Output of a DFT surrogate for possibly hypothetical materials

With ML-r²SCAN with HSE06's shift, we obtain for amorphous Ba56B44 oxide (remark: a learned potential made the glass; this method failed a lab check) a predicted Tauc gap energy E$_{T}$ of 5.20 eV.
With ML-r²SCAN, we obtain for the Y$_{3}$Cd$_{3}$Mo (11-22) surface [P-6m2, no. 187] an energy of hydrogen adsorption with the regularized-restored SCAN (r²SCAN) functional of -0.98 eV.
Calculations on the CaNdAlO$_{4}$ (010) surface [Pnma, no. 62] with ML-r²SCAN (remark: 4f levels left out) yield an E$_{vac}$ − E$_{VBM}$ of 4.79 eV.
With ML-r²SCAN+rVV10, we obtain for MoSb$_{2}$Se [P2$_{1}$/c, no. 14] (remark: without LO-TO splitting) a maximum zone-center phonon frequency (no LO-TO splitting) of 280 1/cm.
With ML-HSE06, we obtain for CoRh$_{2}$Y [P1, no. 1] a predicted bandgap energy of 0.00 eV.
With ML-r²SCAN, we obtain for ZrNi$_{2}$Si$_{2}$/ZnO(000-1) a γ$_{int}$ of -1.67 J m-2.
Calculations on a film of Hf(0001) on TaC(001) (rock salt structure) with ML-r²SCAN+rVV10 (remark: this method failed a lab check) yield an ideal work of separation of 3.66 J m-2.
Calculations on the Cu$_\text{i}$ defect in beryllium monosulfide [P6$_{3}$mc, no. 186] with an ML model of the study of a defect (r²SCAN, against HSE06's band edges) (remark: further charges may be stable) yield a defect formation energy (DFE) with E$_{F}$ at the center of the band gap, under defect-favoring growth conditions of 2.85 eV.
Calculations on ThGa$_{3}$SbIr$_{3}$ [P2/m, no. 10] with ML-r²SCAN yield a resistivity ρ at 300 K of 35.8 μΩ·cm.
With ML-r²SCAN+rVV10 with HSE06 band edges, we obtain for the S$_\text{Cd}$ defect in CaCd$_{4}$S$_{5}$ [R3m, no. 160] (remark: further charges may be stable) an ε(0/+) − E$_{v}$ of 0.73 eV.
With ML-r²SCAN with HSE06 band edges, we obtain for the V$_\text{Ge}$ defect in BeZnGe$_{2}$As$_{4}$ [I-4, no. 82] (in the growth that favours it most) (remark: further charges may be stable) an energy of defect formation with the Fermi level at the gap centre of 1.68 eV.
With ML-HSE06, we obtain for Zn$_{4}$HoO(BO$_{3}$)$_{3}$ [Cm, no. 8] a high-frequency dielectric constant ε$_{∞}$ of 3.03.
Calculations on MgIr$_{2}$/InGaAs$_{2}$(110) with ML-r²SCAN with HSE06 band edges (remark: this method failed a lab check) yield an E$_{c}$ − E$_{F}$ at the interface of -0.13 eV.
With ML-r²SCAN, we obtain for the interchange of one In atom and one Cu atom in ordered Cu$_{2}$In$_{0.5}$Ga$_{0.5}$ [C2/m, no. 12] (charge: 0) an E$_{f}$ (close antisite pair) of 0.67 eV.
With ML-r²SCAN, we obtain for the neutral Vac$_\text{O}$ defect in Zr$_{3}$VO$_{6}$ [R3m, no. 160] (O-rich) a formation energy E$_{f}$ of 5.88 eV.
With ML-HSE06, we obtain for Fr$_{2}$K$_{4}$Co$_{2}$O$_{5}$ [P4$_{2}$/mnm, no. 136] a predicted bandgap energy of 2.94 eV.